Machine-learning estimates, not calculations

According to ML-estimated HSE06, a nearest-neighbor pair of a nitrogen atom at an interstitial site and iron replacing a hafnium atom in m-HfO2 (remark: shallow levels aren't counted) has a +2/+1 ionization level above the VBM of 1.08 eV.
According to surrogate HSE06, the Cl_C-K_i pair in 4H-SiC has an equilibrium binding energy at the conduction band's bottom of 1.16 eV.
At the estimated HSE06 level, a single Co interstitial with a single Fe interstitial as its nearest neighbour in theta-Al2O3 shows a defect-pair binding energy for Co_i(-1) + Fe_i(0) → Co_i–Fe_i(-1) of 0.7 eV.